Surrogate-model predictions

Q: What does ML-r2SCAN+rVV10 give for orthorhombic LaGaO₃(110) with a 1:2 ordered perovskite Ba₃MgNb₂O₉(0001) overlayer?
A: The work of separation is 1.87 J/m².

Task: estimate the ML-r2SCAN+rVV10 result for P-6m2 WC(10-10) on P4/nmm LiOH(001) (remark: this method failed a lab check: work of separation).
Answer: work of separation 0.41 J/m²

Task: estimate the ML-r2SCAN+rVV10 result for orthorhombic Rb₂S₃(100) with a tetragonal ZnP₂(001) overlayer.
Answer: work of separation 0.53 J/m²

Q: What does ML-r2SCAN+rVV10 give for I41/amd LuVO4(110) on Fm-3m GeTe(100)?
A: The work of separation is 0.25 J/m².

Task: estimate the ML-r2SCAN+rVV10 result for Fm-3m NaF(100) on I-4 ZnIn2Te4(100).
Answer: work of separation 0.16 J/m²

Task: estimate the ML-r2SCAN+rVV10 result for Pb(111) on Nb2C(01−12) (anti-CdI2 structure) (remark: this method has passed no lab check, and failed one on pairs that react).
Answer: work of separation 2.1 J/m²

Task: estimate the ML-r2SCAN+rVV10 result for orthorhombic Ca₂Sn(100) with an orthorhombic Ta₃N₅(001) overlayer.
Answer: work of separation 1.79 J/m²

Task: estimate the ML-r2SCAN+rVV10 result for P-62m CaAgAs(0001) on R-3m RbHoS2(0001).
Answer: work of separation 0.9 J/m²